Surrogate-model predictions

When tetragonal FeGa₃(001) grown on tetragonal RbN₃(001) is calculated with surrogate r²SCAN+rVV10, the work of separation W_sep is 0.5 J m⁻².